# Approximate values from a learned model (not calculations)

## Te (tellurium) in R-3, antimony on a lattice site
ML-r2SCAN+rVV10 with HSE06 band edges results
remark: further charges may be stable
transition level below conduction band (0/-1): 0.8 eV

## WSeS (tungsten sulfide selenide) in P63mc, sulfur vacancy defect
ML-DFT-HSE06 results
remark: further charges may be stable
transition level below conduction band (0/-1): 0.3 eV

## Ga3BP4 in I-42m, phosphorus antisite on the boron site
ML-r2SCAN with HSE06 band edges results
remark: further charges may be stable
transition level below conduction band (0/-1): 0.2 eV

## TiS3 (titanium trisulphide) in P21/m, phosphorus substituting for sulfur
ML-DD-RSH-CAM results
remark: further charges may be stable
transition level below conduction band (0/-1): 0.5 eV

## K3NbS4 in P-43m, niobium antisite on the potassium site
ML-DD-RSH-CAM results
remark: further charges may be stable
transition level below conduction band (0/-1): 0.6 eV

## InBO3 (indium(III) borate) in R-3c, nitrogen substituting for oxygen
ML-DFT-HSE06 results
remark: further charges may be stable
transition level below conduction band (0/-1): 1.8 eV

## PdGeSe3 in C2/m, palladium vacancy defect
ML-DFT-HSE06 results
remark: further charges may be stable
transition level below conduction band (0/-1): 1.0 eV

## AgHg2AlTe4 in I-42m, Se on Te's site
ML-DD-RSH-CAM results
remark: further charges may be stable
transition level below conduction band (0/-1): 0.0 eV